Estimated by a model fitted to DFT

Calculations on the SrMoO4 (001)–Pt3Sn (111) interface with estimated r2SCAN+rVV10 (remark: this method failed a lab check: a work of adhesion's change between two substrates) yield a work of separation of 0.7 J/m².